- Pd2FeIr (P4/mmm), (203) surface: ML-DFT-r2SCAN surface energy γ 2.04 J m⁻²
- Sc₈C₃N (R3̄m): ML-r2SCAN+rVV10 bulk modulus B_0 94 GPa
- V-terminated 211 MAX-type V₂AlC(0001)/Pb(001) interface: ML-r2SCAN+rVV10 (remark: this method failed a lab check) W_sep 2.58 J m⁻²
- WCoP₈ (P3̄1c): ML-DFT-r2SCAN plasma energy ħω_p 2.14 eV
- molybdite-type MoO₃(100)/Ru(0001) interface: ML-r2SCAN+rVV10 with HSE06 band edges electron injection barrier 0.40 eV
- Sc₄TiO₈ (201̄) surface (C2/m): ML-DFT-r2SCAN ionisation energy 7.65 eV
- La3GdO (Pm-3m), (111) surface: ML-DFT-r2SCAN surface energy γ 0.90 J m⁻²
- Cs₂Ga₅P₅ (Cmcm): ML-r2SCAN and r2SCAN+rVV10 static ε_r 14.0
- GdTa7O19 (P-6c2), Ta vacancy: ML-r2SCAN with HSE06 band edges (remark: further charges may be stable) trap level E_t − E_v (0/-) 1.72 eV
- amorphous Si69Na31 oxide: ML-DFT-r2SCAN (remark: a learned potential made the glass) dielectric constant κ (static) 5.26
- Zn (Fm-3m), dilute Mn solute: ML-DFT-r2SCAN solution energy relative to the elemental solute -0.03 eV
- CaSc₂SiO₆ (I4/mmm): ML-DFT-r2SCAN average linear thermal expansion coefficient at 300 K 8.1 ppm/K
- Ag₂CdSiS₄ (P2₁/m), neutral S vacancy, S-rich: ML-DFT-r2SCAN defect formation energy 2.15 eV
- IrGe on top of ZnSe(001): ML-DFT-r2SCAN energy per unit interface area 1.26 J m⁻²
- MnPt₂Se₆ (C2/m), interchange of one Pt atom and one Mn atom, charge: 0: ML-r2SCAN+rVV10 swap energy ΔE_swap for two nearby atoms 0.54 eV
- cubic AgI(110) with a cubic ZnS(110) overlayer, coincidence cell 2: ML-r2SCAN+rVV10 (remark: this method failed a lab check) W_sep 0.21 J m⁻²